ML estimates (not first-principles results):

[ML-r2SCAN+U] AlMoO4 [P21/c]: vibrational free energy (50 K) = 80.5 meV/atom
[ML-r²SCAN] K2RbMg2B3PbO9 [P213]: vibrational free energy (50 K) = 81.8 meV/atom
[ML-r²SCAN] LuCuSe2 [P21/c]: vibrational free energy (50 K) = 22.7 meV/atom
[ML-r2SCAN+rVV10] K2SeO4 [P21/c]: vibrational free energy (50 K) = 59.1 meV/atom
[ML-r²SCAN] MgLaCrS4 [Imma]: vibrational free energy (50 K) = 39.7 meV/atom
[ML-r²SCAN] Ac2EuS4 [I-42d]: vibrational free energy (50 K) = 28.0 meV/atom
[ML-r2SCAN+rVV10] Bi3LaS6 [R-3]: vibrational free energy (50 K) = 26.6 meV/atom
[ML-r2SCAN+rVV10] NiBiTe3 [C2/m]: vibrational free energy (50 K) = 17.8 meV/atom
[ML-r²SCAN] LiHfSnSe9 [P21]: vibrational free energy (50 K) = 24.6 meV/atom
[ML-r2SCAN+rVV10] LaSc3Ga4As6P2 [Cmce]: vibrational free energy (50 K) = 32.3 meV/atom
[ML-r2SCAN+rVV10] Mg4Mo2O9 [C2/c]: vibrational free energy (50 K) = 72.6 meV/atom
[ML-r2SCAN+U] rubidium iron pyrophosphate (RbFeP2O7) [P21]: vibrational free energy (50 K) = 87.6 meV/atom
[ML-r2SCAN+rVV10] BaCa3Po4 [P63/mmc]: vibrational free energy (50 K) = 16.5 meV/atom
[ML-r²SCAN] yttrium disilicide (YSi2) [R-3m]: vibrational free energy (50 K) = 42.2 meV/atom
[ML-r2SCAN+rVV10] Na3LuBr6 [P21/c]: vibrational free energy (50 K) = 17.8 meV/atom
[ML-r2SCAN+U] CsAgMnO2 [C2/m]: vibrational free energy (50 K) = 40.1 meV/atom
[ML-r²SCAN] Mg2Al2O5 [P-1]: vibrational free energy (50 K) = 84.1 meV/atom
[ML-r²SCAN] YMgAuO3 [P21/c]: vibrational free energy (50 K) = 57.6 meV/atom
[ML-r²SCAN] barium iodide (BaI2) [Pnma]: vibrational free energy (50 K) = 10.3 meV/atom
[ML-r²SCAN] CaZnOSe [Cmc21]: vibrational free energy (50 K) = 41.1 meV/atom
[ML-r2SCAN+rVV10] NiMnFeSe3 [P21/m]: vibrational free energy (50 K) = 28.6 meV/atom
[ML-r2SCAN+rVV10] CsLi2Br3 [Immm]: vibrational free energy (50 K) = 24.3 meV/atom
[ML-r2SCAN+U] MgIn2FeF6 [Fm-3m]: vibrational free energy (50 K) = 35.5 meV/atom
[ML-r2SCAN+rVV10] ZnSnSbN [R3m]: vibrational free energy (50 K) = 36.7 meV/atom
[ML-r²SCAN] BaGa2Si2O8 [C2/c]: vibrational free energy (50 K) = 81.9 meV/atom
[ML-r²SCAN] RbPrSe2O8 [P4/nnc]: vibrational free energy (50 K) = 67.7 meV/atom
[ML-r2SCAN+U] NFeO3 [C2/c]: vibrational free energy (50 K) = 90.9 meV/atom
[ML-r2SCAN+rVV10] Hg(NH2)Rh [Pmma]: vibrational free energy (50 K) = 141.2 meV/atom
[ML-r2SCAN+rVV10] Te2H3KS3 [P21/c]: vibrational free energy (50 K) = 94.1 meV/atom
[ML-r²SCAN] HfSnO4 [P1]: vibrational free energy (50 K) = 68.1 meV/atom
[ML-r²SCAN] Cs3LiMo2O8 [C2/c]: vibrational free energy (50 K) = 55.8 meV/atom
[ML-r²SCAN] Na2Ti(ClO3)6 [R-3]: vibrational free energy (50 K) = 79.2 meV/atom